1. SrNi2Cu3(023) slab [Cmcm]: ML-r2SCAN electron work function 3.50 eV